Approximate values from a learned model for possibly hypothetical materials.

ML-r2SCAN predicts that Ca1 Lu3 Mg2 S18 Sc3 Zr3 (P-1) has an electron mass parallel to the c-axis of 1.57 m0.